Machine-learning estimates, not calculations

surrogate HSE06 gives a single Na interstitial adjacent to substitutional Ni on the Hf site in polar orthorhombic HfO2 (remark: shallow levels aren't counted) a thermodynamic +2/+1 level above the valence band of 0.5 eV.
surrogate HSE06 gives a single C interstitial with a single Hf atom replacing Al as its nearest neighbour in wurtzite AlN in P63mc (remark: shallow levels aren't counted) a +2/+1 thermodynamic level (from VBM) of 1.53 eV.
estimated r2SCAN predicts that In on interstitial sites in the +3 charge state in GeO2 (rutile) has a migration barrier of 0.56 eV.
ML-r²SCAN predicts that interstitial vanadium diffusion in hexagonal La2O3 (1+ charge state) has a migration barrier of 1.35 eV.
estimated HSE06 predicts that one Pd atom in place of a host Si atom paired with As occupying one Si site at nearest-neighbour distance in silicon has a neutral complex dissociation energy of 1.06 eV.
ML-predicted HSE06 gives Mo on Ga's site next to Sn on Ga's site in wurtzite GaN (remark: shallow levels aren't counted) a (+2/+1) level measured from the valence band maximum of 2.1 eV.
ML-HSE06 predicts that the Ca_Al-Cl_i pair in sapphire (Al2O3) (remark: shallow levels aren't counted) has a thermodynamic +2/+1 level above the valence band of 0.39 eV.
surrogate HSE06 gives the N interstitial paired with a single F interstitial at nearest-neighbour distance in monoclinic ZrO2 a pair binding energy at total charge +2 of 1.31 eV.
ML-estimated HSE06 gives one Cl atom in place of a host As atom next to the Fe_i defect in zinc-blende GaAs in F-43m a neutral binding energy of 0.51 eV.
surrogate HSE06 predicts that the As_In-H_i pair in zinc-blende InP has a pair binding energy (As_In(0) + H_i(+1) → As_In–H_i(+1)) of 1.25 eV.
estimated HSE06 predicts that a C atom occupying an O site paired with Ta on the In site in bixbyite In2O3 has a binding energy (positive if they attract) (between neutral defects) of 0.74 eV.
ML-HSE06 predicts that a single Al atom replacing Zn as a nearest neighbour of substitutional Se on the S site in zinc-blende ZnS has a binding energy of the neutral pair of 0.07 eV.